Machine-learning estimates for known or invented materials:

Calculations on tetragonal Ti5Si4(001)/monoclinic ZrO2(111) with ML-r2SCAN+rVV10 with HSE06 band edges (remark: this method failed a lab check) yield an electron barrier of 0.98 eV.

Calculations on rhombohedral Bi4Se3(0001)/orthorhombic LiB3O5(210) with ML-r2SCAN+rVV10 with HSE06 band edges (remark: this method failed a lab check) yield an electron barrier of 3.54 eV.

Calculations on A15 Nb3Te(100)/orthorhombic La2TiO5(010) with ML-r2SCAN+rVV10 with HSE06 band edges (remark: this method failed a lab check) yield an electron barrier of 0.89 eV.

Calculations on hexagonal Hf(0001)/Ruddlesden-Popper Ba2ZrS4(001) with ML-r2SCAN+rVV10 with HSE06 band edges (remark: this method failed a lab check) yield an electron barrier of -1.06 eV.

With ML-r2SCAN+rVV10 with HSE06 band edges, we obtain for cubic LuMg(100)/tetragonal Cu2ZnSiTe4(001) (remark: this method failed a lab check) an electron barrier of 0.60 eV.

Calculations on cubic Fe4N(100)/cubic BP(110) with ML-r2SCAN+rVV10 with HSE06 band edges (remark: this method failed a lab check) yield an electron barrier of 1.31 eV.

Calculations on α2-Ti3Al(10-10)/rhombohedral BaTiO3(11-20), fit 2 with ML-r2SCAN+rVV10 with HSE06 band edges (remark: this method failed a lab check) yield an electron barrier of 0.21 eV.

Calculations on α-Al(100)/cubic LaP(100) with ML-r2SCAN+rVV10 with HSE06 band edges (remark: this method failed a lab check) yield an electron barrier of -0.44 eV.

Calculations on bcc Na(100)/tetragonal CuAlS2(110) with ML-r2SCAN+rVV10 with HSE06 band edges (remark: this method failed a lab check) yield an electron barrier of 1.09 eV.

With ML-r2SCAN+rVV10 with HSE06 band edges, we obtain for TiSi2(010) [Cmcm]/rhombohedral YOF(0001) (remark: this method failed a lab check) an electron barrier of 1.75 eV.

With ML-r2SCAN+rVV10 with HSE06 band edges, we obtain for cubic ErSb(100)/rhombohedral LaAlO3(11-20) (remark: this method failed a lab check; 4f levels left out) an electron barrier of 1.07 eV.

With ML-r2SCAN+rVV10 with HSE06 band edges, we obtain for cubic TaN(100)/monoclinic HfS3(001) (remark: this method failed a lab check) an electron barrier of 0.25 eV.